Rough figures, taken from calculations and perturbed at random

m-HfO2, N-Sc pair (N(O)–Sc(Hf)); approximate HSE (remark: N_O–Sc_Hf(+4) has rearranged away from the named sites; N_O–Sc_Hf(+3) has rearranged away from the named sites); transition level above valence band (+4/+3) 1.38 eV